These calculated values have been blurred a little, so none is exact.

For the work of interfacial separation for rhombohedral CuAlO2(01-12) covered by HfN(100) (remark: this method failed a lab check: work of separation), the approximate r2SCAN+rVV10 value is 0.9 J/m^2.
Density functional theory with approximate HSE06 puts the trap level Et − Ev (+/0) for zirconium-site yttrium adjacent to zirconium-site lanthanum in HfZrO4 (Pc, ordered alloy phase) (remark: the host may rearrange around La_Zr–Y_Zr(+1)) at 0.39 eV.
Checked the approximate r2SCAN segregation energy E_seg from the GaN interior for Sb in place of N at the interface of AlN on GaN(0001) (2.85×10¹⁴ per cm²) and got -0.04 eV.
The predicted three-dimensional migration energy for vacancy-assisted diffusion of substitutional magnesium on yttrium sites in Y2O3 (Ia-3, bixbyite, charge state -4) (remark: The guest and the vacancy have formal charges of one sign, so they may repel, and be kept together only by the definition), using approximate HSE06, is about 3.2 eV.
We report the approximate r2SCAN Eb (solute–vacancy, positive = attractive) for Cu migration by the vacancy mechanism in Al (Fm-3m, fcc, on Al's site, paired with a vacancy of Al) as about 0.02 eV.
Result for aluminum-site lanthanum adjacent to oxygen-site chlorine in alpha-Al2O3, approximate HSE06 level, binding energy of the complex for EF at the VBM (energy released on pairing): -0.10 eV.
Applied to R-3c Ga2O3(10-11) on Pnma SrCaGe(100), approximate r2SCAN+rVV10 with HSE06 band edges gives the valence band offset (film relative to the substrate) as -3.9 eV.
The approximate r2SCAN+rVV10 with HSE06 band edges data give the valence band offset (film relative to the substrate) for Ia-3 La2O3(110) on P21/c Pb2O3(100) as about -0.9 eV.
In this work, the conduction band offset (top layer relative to the bottom layer) for a bilayer with MgAl2S4 on top of WS2 at the approximate r2SCAN+rVV10 with HSE06 band edges level is about 1.25 eV.
The binding energy of the complex for neutral pair from neutral constituents (energy released on pairing) that approximate HSE06 assigns to phosphorus on a lattice site adjacent to boron on a lattice site in cubic diamond (C) is 5.65 eV.
The approximate r2SCAN result for the segregation free energy at grain boundaries (ΔF_seg) of the Fe impurity in Mo at T = 800 K is about -0.4 eV.
The short answer is that the approximate HSE06 binding energy of the complex for neutral pair from neutral constituents (energy released on pairing) for gallium-site silicon adjacent to oxygen-site sulfur in β-Ga2O3 (C2/m) is about -0.5 eV.
For a system consisting of Si on Hf's site next to interstitial Li in monoclinic HfO2 (P21/c), the approximate r2SCAN metastable trap level Et − Ev (+/0) is 3.88 eV.
Estimated lowest energy found at a separation of 4.06 Å relative to the nearest-neighbor pair (charge state 0) for F on O's site next to Y on Zr's site in ZrSiO4 (I41/amd) (approximate r2SCAN): 0.20 eV.
